Surrogate-model predictions

Task: estimate the estimated r2SCAN+rVV10 result for a film of Ta4AlC3(0001) on calcium selenide (100) (remark: this method failed a lab check: work of separation).
Answer: work of separation per unit area 1.2 J/m²

Q: What does estimated r2SCAN+rVV10 give for a film of cobalt digermanide (201) on Pd3B(001)?
A: The work of separation per unit area is 2.7 J/m².

Task: estimate the estimated r2SCAN+rVV10 result for a film of tungsten carbide (10-11) on titanium monosilicide (110).
Answer: work of separation per unit area 4 J/m²

Task: estimate the estimated r2SCAN+rVV10 result for a film of Ti6Ge5(010) on hexagonal gallium nitride (10-10) (remark: this method failed a lab check: work of separation).
Answer: work of separation per unit area 2 J/m²